Surrogate-model predictions

1. orthorhombic Nb3B4 (101) on hexagonal La (0001): estimated r2SCAN+rVV10 work of separation 3.15 J/m²
2. CsCl-type YbIn (111) on rutile IrO2 (110): estimated r2SCAN+rVV10 work of separation 3.32 J/m²
3. P6/mmm YGa2(10-11) on P63/mmc Tm(0001): estimated r2SCAN+rVV10 work of separation 2.56 J/m²
4. hexagonal YB2 (11-20) on tetragonal AlInP2 (112) [zincblende (110)]: estimated r2SCAN+rVV10 (remark: this method failed a lab check: work of separation) work of separation 2.28 J/m²
5. orthorhombic Ag2BaSnSe4 (010) on InSe (0001) [P-6m2]: estimated r2SCAN+rVV10 work of separation 0.22 J/m²
6. cubic AgCl (100) on monoclinic AlNbO4 (001): estimated r2SCAN+rVV10 work of separation 0.54 J/m²
7. Cu3Au(111) on VC(001) (rock salt structure): estimated r2SCAN+rVV10 (remark: this method has passed no lab check, and failed one on pairs that react) work of separation 2.18 J/m²
8. I4mm BaSrTi2O6(110) [perovskite (100)] on R-3 La4Ti3O12(10-14): estimated r2SCAN+rVV10 work of separation 1.49 J/m²
9. Al (001) on top of La-terminated La2SiO5 (010) (X1 oxyorthosilicate type): estimated r2SCAN+rVV10 (remark: this method failed a lab check: a work of adhesion's change between two substrates) work of separation 1.08 J/m²
10. C2/m TaSb2(20-1) on R-3m AgScO2(01-12): estimated r2SCAN+rVV10 (remark: this method failed a lab check: work of separation) work of separation 0.72 J/m²
11. bcc Li (110) on hexagonal NbB2 (10-11): estimated r2SCAN+rVV10 work of separation 2.21 J/m²
12. tetragonal ZrAl3 (001) on tetragonal GeO2 (100): estimated r2SCAN+rVV10 (remark: this method failed a lab check: work of separation) work of separation 2.76 J/m²
13. L21 Co2FeAl (111) on kagome CoSn (10-10): estimated r2SCAN+rVV10 work of separation 3.54 J/m²
14. P63/mmc Sr(0001) on P4/nmm ZrSiS(001): estimated r2SCAN+rVV10 work of separation 1.5 J/m²
15. zinc-blende ZnTe (110) on tetragonal RbN3 (001): estimated r2SCAN+rVV10 work of separation 0.51 J/m²
16. tetragonal Fe2B (001) on tetragonal Ca4As2O (001): estimated r2SCAN+rVV10 (remark: this method failed a lab check: work of separation) work of separation 1.52 J/m²
17. Fm-3m MgSe(100) on P-1 HfZrO4(001) [baddeleyite (001)]: estimated r2SCAN+rVV10 work of separation 0.82 J/m²
18. cubic YH2 (111) on monoclinic LuNbO4 (110): estimated r2SCAN+rVV10 (remark: this method failed a lab check: work of separation) work of separation 0.99 J/m²
19. hexagonal AuSn (10-10) on hexagonal C (0001): estimated r2SCAN+rVV10 work of separation 0.33 J/m²
20. tetragonal Ta2B (101) on monoclinic LaTaO4 (001): estimated r2SCAN+rVV10 (remark: this method failed a lab check: work of separation) work of separation 2.48 J/m²
21. tetragonal MnPd (001) on cubic Si (100): estimated r2SCAN+rVV10 (remark: this method failed a lab check: work of separation) work of separation 4.09 J/m²
22. rhombohedral PdCoO2 (01-12) on rutile RuO2 (100): estimated r2SCAN+rVV10 work of separation 1.69 J/m²
23. cubic TiC (100) on defect chalcopyrite ZnAl2Te4 (100): estimated r2SCAN+rVV10 (remark: this method failed a lab check: work of separation) work of separation 0.3 J/m²
24. Heusler Co2MnSn (111) on hexagonal Ru (10-10): estimated r2SCAN+rVV10 work of separation 4.85 J/m²
25. I4/mmm Pt2Si(100) on Pa-3 RuS2(100): estimated r2SCAN+rVV10 (remark: this method failed a lab check: work of separation) work of separation 1.61 J/m²
26. α-Pt2Si (101) on cubic HfRu (111): estimated r2SCAN+rVV10 work of separation 3.91 J/m²
27. rhombohedral Al2O3 (11-23) on orthorhombic SrCaSi (001): estimated r2SCAN+rVV10 work of separation 1.76 J/m²
28. I4/mmm TaNi2(110) on R-3m Sb2Te3(0001): estimated r2SCAN+rVV10 (remark: this method failed a lab check: work of separation) work of separation 1.65 J/m²
29. rhombohedral ZnPtF6 (01-12) on rhombohedral ZnSnF6 (01-12): estimated r2SCAN+rVV10 work of separation 1.04 J/m²
30. I4/mcm TiSb2(112) on P63/mmc Lu(0001): estimated r2SCAN+rVV10 work of separation 2.54 J/m²
31. cubic Na2Se (110) on cubic InSb (110): estimated r2SCAN+rVV10 work of separation 0.77 J/m²
32. hexagonal Pt2Si3 (0001) on bcc V (110): estimated r2SCAN+rVV10 work of separation 4.2 J/m²